Q: What does ML-r2SCAN give for Ti9Si14Pt2Au (space group P-3m1, #164)?
A: The ω_p,min is 1.73 eV.

Q: What does ML-r2SCAN give for Mg14NaSb (space group P42/mmc)?
A: The ω_p,min is 4.93 eV.

Task: estimate the ML-r2SCAN result for Y2Ti3Zn5Ru5W6 (space group Imm2, #44).
Answer: ω_p,min 1.83 eV

Q: What does ML-r2SCAN give for Ta2Ga5 (space group P4/mbm, #127)?
A: The ω_p,min is 3.01 eV.

Q: What does ML-r2SCAN give for Hf28TcIr7Ru24 (space group P222)?
A: The ω_p,min is 2.69 eV.

Q: What does ML-r2SCAN give for Zr3GaN2 (space group P63/mmc)?
A: The ω_p,min is 2.77 eV.

Q: What does ML-r2SCAN give for Ta3NbFe2 (space group Pna2_1, #33)?
A: The ω_p,min is 2.33 eV.

Q: What does ML-r2SCAN give for TaNb4W4 (space group I4/mmm, #139)?
A: The ω_p,min is 6.27 eV.

Task: estimate the ML-r2SCAN result for Sc2Au4In3 (space group Cmce, #64).
Answer: ω_p,min 2.79 eV

Q: What does ML-r2SCAN give for Mg8Pd2Li3 (space group I4/mcm, #140)?
A: The ω_p,min is 5.34 eV.

Q: What does ML-r2SCAN+rVV10 give for Nb2NiS6 (space group C2/m, #12)?
A: The ω_p,min is 0.26 eV.

Q: What does ML-r2SCAN give for Co4Ge9Sb3W8 (space group C2/m, #12)?
A: The ω_p,min is 1.35 eV.

Task: estimate the ML-r2SCAN result for Ca2YHfP4 (space group P2/m, #10).
Answer: ω_p,min 2.47 eV

Task: estimate the ML-r2SCAN result for Sr2LaTe3 (space group I4/mmm, #139).
Answer: ω_p,min 1.85 eV

Task: estimate the ML-r2SCAN result for NpGa4B4 (space group P4_2/nmc, #137).
Answer: ω_p,min 1.79 eV

Task: estimate the ML-r2SCAN result for Sr2Cu3Hg3Pt (space group Fdd2).
Answer: ω_p,min 3.32 eV

Task: estimate the ML-r2SCAN result for Nb8Mn5C12 (space group C2/m, #12).
Answer: ω_p,min 1.69 eV

Task: estimate the ML-r2SCAN result for CaSc2Y3 (space group P4/mmm, #123).
Answer: ω_p,min 0.80 eV

Task: estimate the ML-r2SCAN result for Ca2Ni3Zn4 (space group Fmmm, #69).
Answer: ω_p,min 3.39 eV

Q: What does ML-r2SCAN give for Mn3Si6Ge3Ir13Rh6 (space group P-6m2, #187)?
A: The ω_p,min is 1.93 eV.

Task: estimate the ML-r2SCAN result for Si8Al3Bi3 (space group C2/m).
Answer: ω_p,min 1.66 eV

Q: What does ML-r2SCAN give for Zr4GeSi3 (space group Pm, #6)?
A: The ω_p,min is 2.44 eV.

Task: estimate the ML-r2SCAN+rVV10 result for Ba3InO (space group C2/c, #15).
Answer: ω_p,min 1.11 eV

Q: What does ML-r2SCAN give for Sr6RhPd2Au (space group R3, #146)?
A: The ω_p,min is 2.16 eV.